# Approximate values from a learned model for materials that may not exist (not first-principles results)

With ML-r2SCAN with HSE06 band edges, we obtain for AlGaN2(000-1) covered by ScH2 (remark: this method failed a lab check) a Schottky barrier to the conduction band of 1.39 eV.

Calculations on GaAs(100) covered by IrSn with ML-r2SCAN with HSE06 band edges (remark: this method failed a lab check) yield a Schottky barrier to the conduction band of 0.71 eV.

Calculations on ZnO(0001) covered by HfGa3 with ML-r2SCAN with HSE06 band edges (remark: this method failed a lab check) yield a Schottky barrier to the conduction band of -0.92 eV.

With ML-r2SCAN with HSE06 band edges, we obtain for Sc3CoC4 on c-BN(110) (remark: this method failed a lab check) a Schottky barrier to the conduction band of 2.82 eV.

Calculations on ZnSe(001) covered by YC2 with ML-r2SCAN with HSE06 band edges (remark: this method failed a lab check) yield a Schottky barrier to the conduction band of 0.49 eV.

Calculations on InGaP2(110) covered by TaIr with ML-r2SCAN with HSE06 band edges (remark: this method failed a lab check) yield a Schottky barrier to the conduction band of 0.72 eV.

Calculations on V3Pd on AlGaN2(10-10) with ML-r2SCAN with HSE06 band edges (remark: this method failed a lab check) yield a Schottky barrier to the conduction band of 1.60 eV.

Calculations on AlN(10-10) covered by CaSi with ML-r2SCAN with HSE06 band edges (remark: this method failed a lab check) yield a Schottky barrier to the conduction band of 2.22 eV.

With ML-r2SCAN with HSE06 band edges, we obtain for Ti3AlC2 on diamond(001) (remark: this method failed a lab check) a Schottky barrier to the conduction band of 3.98 eV.

Calculations on YRh5 on AlGaN2(000-1) with ML-r2SCAN with HSE06 band edges (remark: this method failed a lab check) yield a Schottky barrier to the conduction band of 1.69 eV.

Calculations on RuAl on Si(111) with ML-r2SCAN with HSE06 band edges (remark: this method failed a lab check) yield a Schottky barrier to the conduction band of 0.64 eV.

With ML-r2SCAN with HSE06 band edges, we obtain for Rh2Sn on Ge(001) (remark: this method failed a lab check) a Schottky barrier to the conduction band of 0.65 eV.

With ML-r2SCAN with HSE06 band edges, we obtain for CdSe(000-1) covered by Y5Sn3 (remark: this method failed a lab check) a Schottky barrier to the conduction band of -0.24 eV.

Calculations on Ca5Ag3 on GaN(0001) with ML-r2SCAN with HSE06 band edges (remark: this method failed a lab check) yield a Schottky barrier to the conduction band of 0.91 eV.

With ML-r2SCAN with HSE06 band edges, we obtain for O-terminated diamond(111) covered by Gd (remark: this method failed a lab check; 4f levels left out) a Schottky barrier to the conduction band of 4.11 eV.

Calculations on PdCu3 on ZnO(0001) with ML-r2SCAN with HSE06 band edges (remark: this method failed a lab check) yield a Schottky barrier to the conduction band of 0.45 eV.

With ML-r2SCAN with HSE06 band edges, we obtain for AlGaN2(0001) covered by ZrOs2 (remark: this method failed a lab check) a Schottky barrier to the conduction band of 1.02 eV.

Calculations on Ti3Cu4 on BP(110) with ML-r2SCAN with HSE06 band edges (remark: this method failed a lab check) yield a Schottky barrier to the conduction band of 1.18 eV.

With ML-r2SCAN with HSE06 band edges, we obtain for EuSi2 on Si(001), with segregated Al (remark: this method failed a lab check) a Schottky barrier to the conduction band of 0.57 eV.

With ML-r2SCAN with HSE06 band edges, we obtain for Si(100) covered by ZrIr3, with Al segregation (remark: this method failed a lab check) a Schottky barrier to the conduction band of 0.54 eV.

Calculations on ZnO(0001) covered by CaGe with ML-r2SCAN with HSE06 band edges (remark: this method failed a lab check) yield a Schottky barrier to the conduction band of -0.69 eV.

With ML-r2SCAN with HSE06 band edges, we obtain for 4H-SiC(0001) covered by Mo3Ge (remark: this method failed a lab check) a Schottky barrier to the conduction band of 1.12 eV.

Calculations on ZnO(000-1) covered by Hf2Ni with ML-r2SCAN with HSE06 band edges (remark: this method failed a lab check) yield a Schottky barrier to the conduction band of -0.17 eV.

Calculations on BaSi on H-terminated diamond(001) with ML-r2SCAN with HSE06 band edges (remark: this method failed a lab check) yield a Schottky barrier to the conduction band of 2.94 eV.

With ML-r2SCAN with HSE06 band edges, we obtain for CdZnTe2(110) covered by PtSn4 (remark: this method failed a lab check) a Schottky barrier to the conduction band of 0.70 eV.

Calculations on Ge(110) covered by TiIr with ML-r2SCAN with HSE06 band edges (remark: this method failed a lab check) yield a Schottky barrier to the conduction band of 0.49 eV.

Calculations on 4H-SiC(0001) covered by TiNiGa with ML-r2SCAN with HSE06 band edges (remark: this method failed a lab check) yield a Schottky barrier to the conduction band of 1.02 eV.

With ML-r2SCAN with HSE06 band edges, we obtain for 4H-SiC(0001) covered by PdZn (remark: this method failed a lab check) a Schottky barrier to the conduction band of 1.66 eV.

With ML-r2SCAN with HSE06 band edges, we obtain for AlGaN2(10-10) covered by Pt2Ge (remark: this method failed a lab check) a Schottky barrier to the conduction band of 1.92 eV.

Calculations on Hf2Ni on AlN(000-1) with ML-r2SCAN with HSE06 band edges (remark: this method failed a lab check) yield a Schottky barrier to the conduction band of 1.52 eV.

With ML-r2SCAN with HSE06 band edges, we obtain for InGaAs2(001) covered by Mo2B (remark: this method failed a lab check) a Schottky barrier to the conduction band of -0.04 eV.

With ML-r2SCAN with HSE06 band edges, we obtain for Ge(110) covered by ScNiGa2 (remark: this method failed a lab check) a Schottky barrier to the conduction band of 0.39 eV.